Rough figures, taken from calculations and perturbed at random

InGaZnO4 (P2/m), N on O's site next to a vacancy of Ga, an ordered alloy by approximate HSE06 (remark: the host may rearrange around N_O–v_Ga(+4); N_O–v_Ga(+4) may not be converged; the host may rearrange around N_O–v_Ga(+2)) -> (+4/+2) defect level above the top of the valence band 1.15 eV
wurtzite zinc(II) oxide (P6_3mc), Mg_i migration, +2 charge state by approximate HSE06 -> E_m in the (0 0 1) plane 1.39 eV
low quartz (silicon dioxide), Ge_Si–V_Si complex by approximate HSE06 (remark: Ge_Si–v_Si(-4) has rearranged away from the named sites; Ge_Si–v_Si(-4) may not be converged; Ge_Si–v_Si can rearrange into a lower defect; v_Si(-4) may not be converged) -> binding energy E_b for (Ge_Si-V_Si)⁻⁴ formed from Ge_Si⁰ + V_Si⁻⁴ (isolated defects minus complex) 0.6 eV
cubic gallium(III) arsenide, Ga_As–Sn_Ga complex by approximate HSE06 (remark: Ga_As–Sn_Ga(+1) can rearrange into a lower defect) -> binding energy E_b for (Ga_As-Sn_Ga)⁺¹ formed from Ga_As⁰ + Sn_Ga⁺¹ (isolated defects minus complex) 0.7 eV